Rb2Mg2O3 (Pmn21)
functional: ML-DFT (r2SCAN)
mh*: 5.3 m_e

Sc3Rh4Hg (R-3m)
functional: ML-DFT (r2SCAN)
predicted energy gap: 0.00 eV

LaAg4Sn (F-43m, No. 216)
functional: ML-DFT (r2SCAN)
predicted energy gap: 0.00 eV

RbGeP (P63mc)
functional: ML-r2SCAN+rVV10
B0: 41.0 GPa

Ti6C2O2N (C2/m, No. 12)
functional: ML-DFT (r2SCAN)
predicted energy gap: 0.00 eV

cubic SrF2 (111)/orthorhombic PdS2 (001) heterostructure
functional: ML-r2SCAN+rVV10 with HSE06 band edges
Ev(SrF2) - Ev(PdS2): -4.20 eV

Sc9Al6In9PtAu2 (Cmcm, No. 63)
functional: ML-DFT (r2SCAN)
ωp: 2.26 eV

TlNiF3 (P63/mmc)
functional: ML-r2SCAN+U
effective mass of electrons: 1.56 m_e

Pm-3m TmMg(100) on P63/mmc Zr(0001), fit 4
functional: ML-r2SCAN+rVV10
remark: this method failed a lab check
work of interfacial separation: 2.60 J/m2

Gd2Pa2TaAlO12 (11-20) (P3, No. 143)
functional: ML-DFT (r2SCAN)
ionisation energy: 6.43 eV

cubic TbNiSb (110)/cubic SiC2N4 (110) heterostructure
functional: ML-r2SCAN+rVV10 with HSE06 band edges
remark: 4f levels left out
Ev(TbNiSb) - Ev(SiC2N4): 2.73 eV

Fr3Sc2Te2NF9 (Pna21, No. 33)
functional: ML-DFT (r2SCAN)
shear modulus: 12.8 GPa